Estimates from a network trained on simulations for materials that may not exist (not simulated directly):

compound & symmetry & system & functional & E_surf [J/m²] \\
\hline
CsLi2AlO3 & Ama2 & (110) surface & ML-r2SCAN meta-GGA & 0.63 \\
triclinic Au13Si2 (100) surface & P-1 & - & ML-r2SCAN meta-GGA & 0.80 \\